Surrogate-model predictions

{"formula": "wurtzite GaN", "sg": "P63mc", "case": "interstitial Ga next to interstitial Ga", "xc": "ML-HSE06", "binding energy (positive if they attract) (Ga_i(+1) + Ga_i(+1) → Ga_i–Ga_i(+2)) [eV]": 0.58}
{"formula": "HfO₂", "sg": "Pca2₁", "case": "complex formed by the Ni interstitial and the H interstitial (Niᵢ–Hᵢ)", "xc": "ML-estimated HSE06", "binding energy (positive if they attract) (H_i(-1) + Ni_i(0) → H_i–Ni_i(-1)) [eV]": 0.47}
{"formula": "AlN", "case": "complex formed by the Ni interstitial and Al-site Zn (Niᵢ–Zn_{Al})", "xc": "ML-predicted HSE06", "binding energy (positive if they attract) (Zn_Al(-1) + Ni_i(0) → Zn_Al–Ni_i(-1)) [eV]": 0.33}
{"formula": "GaAs", "case": "complex formed by the Cu interstitial and Ga-site Nb (Cuᵢ–Nb_{Ga})", "xc": "ML-predicted HSE06", "binding energy (positive if they attract) (Nb_Ga(0) + Cu_i(-1) → Nb_Ga–Cu_i(-1)) [eV]": 0.51}
{"formula": "4H-SiC", "sg": "P6₃mc", "case": "complex formed by the N interstitial and C-site Sn (Nᵢ–Sn_{C})", "xc": "ML-HSE06", "binding energy (positive if they attract) (Sn_C(0) + N_i(-1) → Sn_C–N_i(-1)) [eV]": 0.06}
{"formula": "alpha-Al₂O₃", "sg": "R3̄c", "case": "complex formed by Al-site Y and Al-site Li (Y_{Al}–Li_{Al})", "xc": "surrogate HSE06", "binding energy (positive if they attract) (Li_Al(+1) + Y_Al(0) → Li_Al–Y_Al(+1)) [eV]": 0.77}
{"formula": "α-quartz SiO2", "sg": "P3221", "case": "interstitial K next to interstitial Li", "xc": "ML-estimated HSE06", "binding energy (positive if they attract) (Fermi level at the valence band's top) [eV]": -1.02}
{"formula": "zinc-blende GaSb", "sg": "F-43m", "case": "Al on Ga's site next to Na on Ga's site", "xc": "ML-HSE06", "binding energy (positive if they attract) (between neutral defects) [eV]": 0.1}
{"formula": "monoclinic ZrO₂", "case": "complex formed by Zr-site La and Zr-site Ba (La_{Zr}–Ba_{Zr})", "xc": "ML-HSE06", "binding energy (positive if they attract) (Ba_Zr(0) + La_Zr(0) → Ba_Zr–La_Zr(0)) [eV]": 0.63}
{"formula": "hexagonal La₂O₃", "sg": "P3̄m1", "case": "complex formed by La-site Sc and O-site N (Sc_{La}–N_{O})", "xc": "ML-estimated HSE06", "binding energy (positive if they attract) (Fermi level at the conduction band's bottom) [eV]": -0.17}
{"formula": "Si2N2O", "sg": "Cmc21", "case": "Li on Si's site next to interstitial Cl", "xc": "surrogate HSE06", "binding energy (positive if they attract) (Li_Si(-2) + Cl_i(0) → Li_Si–Cl_i(-2)) [eV]": 2.88}
{"formula": "wurtzite BeO", "case": "complex formed by an O vacancy defect and Be-site Ge (Vac_{O}–Ge_{Be})", "xc": "ML-HSE06", "binding energy (positive if they attract) (between neutral defects) [eV]": 2.61}
{"formula": "CdTe", "case": "complex formed by Te-site S and Cd-site C (S_{Te}–C_{Cd})", "xc": "ML-predicted HSE06", "binding energy (positive if they attract) (C_Cd(0) + S_Te(0) → C_Cd–S_Te(0)) [eV]": 0.38}
{"formula": "molybdenite (MoS₂)", "sg": "P6₃/mmc", "case": "complex formed by S-site P and Mo-site B (P_{S}–B_{Mo})", "xc": "ML-predicted HSE06", "binding energy (positive if they attract) (between neutral defects) [eV]": 1.21}
{"formula": "hexagonal BN", "case": "complex formed by the Mn interstitial and B-site Ba (Mnᵢ–Ba_{B})", "xc": "estimated HSE06", "binding energy (positive if they attract) (Ba_B(0) + Mn_i(+1) → Ba_B–Mn_i(+1)) [eV]": 3.26}
{"formula": "β-Ga₂O₃", "case": "complex formed by interstitial Ga and O-site As (Gaᵢ–As_{O})", "xc": "ML-HSE06", "binding energy (positive if they attract) (As_O(-1) + Ga_i(+1) → As_O–Ga_i(0)) [eV]": 1.16}
{"formula": "C", "sg": "Fd3̄m", "case": "complex formed by the Li interstitial and Mg on a lattice site (Liᵢ–Mg_{C})", "xc": "ML-HSE06", "binding energy (positive if they attract) (Fermi level at the valence band's top) [eV]": 1.41}
{"formula": "ordered Hf₀.₅Zr₀.₅O₂", "sg": "Pc", "case": "complex formed by Hf-site Mg and O-site Br (Mg_{Hf}–Br_{O}), ordered arrangement of the alloy atoms", "xc": "ML-predicted HSE06", "binding energy (positive if they attract) (Br_O(-1) + Mg_Hf(-2) → Br_O–Mg_Hf(-3)) [eV]": 0.49}
{"formula": "tetragonal SrTiO3", "sg": "I4/mcm", "case": "Ge on Ti's site next to a vacancy of Sr", "xc": "ML-estimated HSE06", "binding energy (positive if they attract) (between neutral defects) [eV]": -0.01}
{"formula": "CuAu-I ordered In₀.₅Ga₀.₅As", "sg": "P4̄m2", "case": "complex formed by the Be interstitial and In-site Zr (Beᵢ–Zr_{In}), ordered arrangement of the alloy atoms", "xc": "estimated HSE06", "binding energy (positive if they attract) (Zr_In(+1) + Be_i(+2) + 2 e⁻ → Zr_In–Be_i(+1)) [eV]": -0.12}
{"formula": "ZnTe", "case": "complex formed by a Zn vacancy defect and Zn-site Lu (Vac_{Zn}–Lu_{Zn})", "xc": "ML-HSE06", "binding energy (positive if they attract) (Lu_Zn(+1) + v_Zn(-1) → Lu_Zn–v_Zn(0)) [eV]": 0.58}
{"formula": "Si", "case": "complex formed by Zn on a lattice site and Ag on a lattice site (Zn_{Si}–Ag_{Si})", "xc": "estimated HSE06", "binding energy (positive if they attract) (Ag_Si(0) + Zn_Si(0) → Ag_Si–Zn_Si(0)) [eV]": 1.8}
{"formula": "GaP", "case": "complex formed by the Cl interstitial and Ga-site Mg (Clᵢ–Mg_{Ga})", "xc": "ML-HSE06", "binding energy (positive if they attract) (Mg_Ga(-1) + Cl_i(+1) → Mg_Ga–Cl_i(0)) [eV]": 0.87}
{"formula": "InGaZnO4", "sg": "P2/m", "case": "B on Zn's site next to Mn on Zn's site, an ordered alloy", "xc": "ML-predicted HSE06", "binding energy (positive if they attract) (Fermi level at the conduction band's bottom) [eV]": 0.14}